Estimates for ideal, clean interfaces

{"formula": "Nb3Sn(100) [Pm-3n]/HfS3(001) [P2_1/m] stack", "xc": "estimated r²SCAN+rVV10", "remark": "this method failed a lab check: work of separation", "work of separation (WoS) [J m⁻²]": 2.3}
{"formula": "CoAl(110)–La2SiO5(−101) interface", "xc": "estimated r²SCAN+rVV10", "remark": "this method failed a lab check: a work of adhesion's change between two substrates", "interfacial cleavage energy [J m⁻²]": 1.3}
{"formula": "ZrAl3(001) [I4/mmm]/LaPd3(110) [Pm-3m] stack", "xc": "estimated r²SCAN+rVV10", "work of separation (WoS) [J m⁻²]": 3.8}
{"formula": "Amm2 KNbO3(010) on P3121 Se(10-10)", "xc": "estimated r²SCAN+rVV10", "work of separation (WoS) [J m⁻²]": 0.3}
{"formula": "MgTi2O5(001) [Cmcm]/Ca2Sn(100) [Pnma] stack", "xc": "estimated r²SCAN+rVV10", "work of separation (WoS) [J m⁻²]": 1.3}
{"formula": "Cmcm YGe3(001) on R-3m NaLuS2(0001)", "xc": "estimated r²SCAN+rVV10", "remark": "this method failed a lab check: work of separation", "work of separation (WoS) [J m⁻²]": 0.8}
{"formula": "TiRe(110) [Pm-3m]/Pt2B(0001) [P6_3/mmc] stack", "xc": "estimated r²SCAN+rVV10", "work of separation (WoS) [J m⁻²]": 5.3}
{"formula": "W(110)–TiB(210) interface", "xc": "estimated r²SCAN+rVV10", "remark": "this method has passed no lab check, and failed one on pairs that react", "interfacial cleavage energy [J m⁻²]": 5}